ML estimates for real and hypothetical materials (not calculations)

## Cmc21 Si2N2O (110) contacted by P-62m Pd2Si (0001), coincidence cell 2
ML-r²SCAN+rVV10 with HSE06 band edges results
remark: this method failed a lab check
hole injection barrier: 2.47 eV

## Fm-3m LaP (100) contacted by Im-3m Fe (110)
ML-r²SCAN+rVV10 with HSE06 band edges results
remark: this method failed a lab check
hole injection barrier: 0.53 eV

## P63mc InN (11-20) contacted by Pm-3m NbO (100)
ML-r²SCAN+rVV10 with HSE06 band edges results
remark: this method failed a lab check
hole injection barrier: 1.53 eV

## Fm-3m YB12(100) on Fd-3m ZnAl2S4(100)
ML-r²SCAN+rVV10 with HSE06 band edges results
remark: this method failed a lab check
hole injection barrier: 2.32 eV